Output of a DFT surrogate for known or invented materials (not simulated directly).

CaHfO3 in Pnma, interstitial Cl by an ML model of the study of a defect (r2SCAN, against HSE06's band edges) (remark: further charges may be stable) => defect formation energy (DFE) with EF at the center of the band gap, under defect-favoring growth conditions 4.54 eV
CaPbS2 in Cmmm, Pb vacancy, in the growth that favours it most by ML-r2SCAN+rVV10 with HSE06 band edges (remark: further charges may be stable) => E_form (EF at midgap) -0.34 eV
rhombohedral Sc6Si2GeO15 in R3m, P atom occupying a Ge lattice site (P_{Ge}), optimal growth conditions for forming the defect by ML-r2SCAN with HSE06 band edges (remark: further charges may be stable) => E_form (EF at midgap) -0.10 eV
CaLa2O4 in Cmcm, Ca vacancy, in the growth that favours it most by ML-r2SCAN with HSE06 band edges (remark: further charges may be stable) => E_form (EF at midgap) 1.12 eV
hexagonal CaMg4ZnN4 in P63/mmc, interstitial Zn (Zn_{i}), optimal growth conditions for forming the defect by ML-r2SCAN with HSE06 band edges (remark: further charges may be stable) => E_form (EF at midgap) 2.68 eV
rhombohedral KGaS2 in R-3m, interstitial S (S_{i}), optimal growth conditions for forming the defect by ML-r2SCAN+rVV10 with HSE06 band edges (remark: further charges may be stable) => E_form (EF at midgap) 1.27 eV
ZnBe2Se3 in Cc, interstitial H, in the growth that favours it most by ML-r2SCAN with HSE06 band edges (remark: further charges may be stable) => E_form (EF at midgap) 2.20 eV
orthorhombic Mg5Se4S in Immm, N atom occupying a S lattice site (N_{S}), optimal growth conditions for forming the defect by ML-r2SCAN+rVV10 with HSE06 band edges (remark: further charges may be stable) => E_form (EF at midgap) 1.07 eV
trigonal Mg6PdTi5Br36 in P321, Li atom occupying a Mg lattice site (Li_{Mg}) by an ML model of the study of a defect (r2SCAN+rVV10, against HSE06's band edges, with one trapped carrier's self-interaction removed) (remark: further charges may be stable) => defect formation energy (DFE) with EF at the center of the band gap, under defect-favoring growth conditions 0.68 eV
HgBe7Te8 in Pm, interstitial H by an ML model of the study of a defect (r2SCAN+rVV10, against HSE06's band edges) (remark: further charges may be stable) => defect formation energy (DFE) with EF at the center of the band gap, under defect-favoring growth conditions 1.36 eV
hexagonal CaAs in P-62m, C atom occupying an As lattice site (C_{As}), optimal growth conditions for forming the defect by ML-r2SCAN+rVV10 with HSE06 band edges (remark: further charges may be stable) => E_form (EF at midgap) 3.57 eV
monoclinic ZnGeAsP in Cc, interstitial P (P_{i}), optimal growth conditions for forming the defect by ML-r2SCAN with HSE06 band edges (remark: further charges may be stable) => E_form (EF at midgap) 3.19 eV
trigonal ZnS in P3m1, Ni atom occupying a Zn lattice site (Ni_{Zn}), optimal growth conditions for forming the defect by ML-r2SCAN with HSE06 band edges (remark: further charges may be stable) => E_form (EF at midgap) 0.39 eV
orthorhombic BaAl4S7 in Pmn21, P atom occupying a S lattice site (P_{S}), optimal growth conditions for forming the defect by ML-r2SCAN with HSE06 band edges (remark: further charges may be stable) => E_form (EF at midgap) 0.83 eV
BaSr3Ti4O12 in I4mm, interstitial H by an ML model of the study of a defect (r2SCAN, against HSE06's band edges) (remark: further charges may be stable) => defect formation energy (DFE) with EF at the center of the band gap, under defect-favoring growth conditions 0.38 eV
InGaAs2 in I-42d, interstitial H, in the growth that favours it most by ML-r2SCAN+rVV10 with HSE06 band edges (remark: further charges may be stable) => E_form (EF at midgap) 1.73 eV
ScNbO4 in P2/c, interstitial H by an ML model of the study of a defect (r2SCAN, against HSE06's band edges) (remark: further charges may be stable) => defect formation energy (DFE) with EF at the center of the band gap, under defect-favoring growth conditions 0.09 eV
rhombohedral Mg4ZnSe5 in R3m, Cu atom occupying a Zn lattice site (Cu_{Zn}) by an ML model of the study of a defect (r2SCAN+rVV10, against HSE06's band edges, with one trapped carrier's self-interaction removed) (remark: further charges may be stable) => defect formation energy (DFE) with EF at the center of the band gap, under defect-favoring growth conditions 0.36 eV
monoclinic Ga2Se3 in Cc, Al atom occupying a Se lattice site (Al_{Se}), optimal growth conditions for forming the defect by ML-r2SCAN with HSE06 band edges (remark: further charges may be stable) => E_form (EF at midgap) 2.71 eV
Mg3CdS4 in Pmn21, Cd on Mg's site, in the growth that favours it most by ML-r2SCAN+rVV10 with HSE06 band edges (remark: further charges may be stable) => E_form (EF at midgap) 0.02 eV
monoclinic CsAgGeTe3 in C2/m, vacancy on the Ag sublattice (V_{Ag}) by an ML model of the study of a defect (r2SCAN+rVV10, against HSE06's band edges, with one trapped carrier's self-interaction removed) (remark: further charges may be stable) => defect formation energy (DFE) with EF at the center of the band gap, under defect-favoring growth conditions 0.37 eV
monoclinic Pb2NbO2(TeO3)2Cl in P21, O on the Cl site (O_{Cl}), optimal growth conditions for forming the defect by ML-r2SCAN with HSE06 band edges (remark: further charges may be stable) => E_form (EF at midgap) 1.24 eV
tetragonal Ga4C2SeS in I-4, vacancy on the C sublattice (V_{C}), optimal growth conditions for forming the defect by ML-r2SCAN with HSE06 band edges (remark: further charges may be stable) => E_form (EF at midgap) 1.85 eV
tetragonal Al2BiP in I-42d, Cs interstitial defect (Cs_{i}) by an ML model of the study of a defect (r2SCAN+rVV10, against HSE06's band edges) (remark: further charges may be stable) => defect formation energy (DFE) with EF at the center of the band gap, under defect-favoring growth conditions 4.21 eV